Estimates for ideal, clean interfaces

SnO$_2$(110) (P4$_2$/mnm) covered by FeRh(100) (Pm-3m) / estimated r2SCAN+rVV10 (remark: this method failed a lab check: work of separation) / work of separation W$_{sep}$: 2.8 J m⁻²
Fe(110) on Si-ended Mo5Si3(110) (W5Si3 structure) / estimated r2SCAN+rVV10 (remark: this method has passed no lab check, and failed one on pairs that react) / work of separation W$_{sep}$: 4.5 J m⁻²
P$_2$O$_5$(100) (Pnma) covered by Fe(110) (Im-3m) / estimated r2SCAN+rVV10 (remark: this method failed a lab check: work of separation) / work of separation W$_{sep}$: 0.5 J m⁻²
Fm-3m Co2MnAl(100) on Pm-3m TaIr3(111) / estimated r2SCAN+rVV10 / work of separation W$_{sep}$: 5 J m⁻²